* CaAuInAl<sub>2</sub> (space group I4mm): ML-DFT-r2SCAN estimated band gap with spin-orbit coupling 0.00 eV
* VHgF<sub>6</sub> (space group R-3): ML-DFT-HSE06 estimated band gap with spin-orbit coupling 2.93 eV
* RbPbBi (space group Pbca): ML-r²SCAN+rVV10 estimated band gap with spin-orbit coupling 0.44 eV
* Ca4USi2O11 (space group Pnnm): ML-DFT-HSE06 estimated band gap with spin-orbit coupling 4.00 eV
* Ca9Co(BiO4)6(O2) (space group P1): ML-DFT-HSE06 estimated band gap with spin-orbit coupling 1.94 eV
* Tl<sub>5</sub>Br<sub>2</sub>F<sub>3</sub> (space group C2/m): ML-GW (G₀W₀@r²SCAN) estimated band gap with spin-orbit coupling 3.60 eV
* Mo<sub>3</sub>Bi<sub>2</sub>Se<sub>2</sub>S<sub>2</sub> (space group P3m1): ML-DFT-HSE06 estimated band gap with spin-orbit coupling 0.01 eV
* C<sub>10</sub>H<sub>17</sub>Y<sub>3</sub>O<sub>5</sub> (space group P-1): ML-DFT-HSE06 estimated band gap with spin-orbit coupling 5.56 eV
* C<sub>16</sub>H<sub>13</sub>N<sub>3</sub>O<sub>5</sub>S (space group P-1): ML-DFT-HSE06 estimated band gap with spin-orbit coupling 2.85 eV
* Sr<sub>2</sub>CoF<sub>6</sub> (space group P2<sub>1</sub>/c): ML-r²SCAN+U estimated band gap with spin-orbit coupling 3.97 eV
* HgZrO<sub>3</sub> (space group P2<sub>1</sub>/c): ML-DFT-HSE06 estimated band gap with spin-orbit coupling 3.35 eV
* Ag₉SmAs₃Se₆S (space group P3̄m1, #164): ML-r²SCAN+rVV10 (remark: 4f levels left out) estimated band gap with spin-orbit coupling 0.00 eV
* Mg<sub>3</sub>TiO<sub>5</sub> (space group Cmcm): ML-DFT-HSE06 estimated band gap with spin-orbit coupling 4.67 eV
* Ti<sub>10</sub>Se<sub>3</sub>Sb<sub>3</sub> (space group Pc): ML-DFT-r2SCAN estimated band gap with spin-orbit coupling 0.00 eV
* Ba<sub>3</sub>CaTi<sub>2</sub>O<sub>8</sub> (space group Fmmm): ML-DFT-HSE06 estimated band gap with spin-orbit coupling 5.07 eV
* CaMg3Sn (space group I4mm): ML-DFT-r2SCAN estimated band gap with spin-orbit coupling 0.00 eV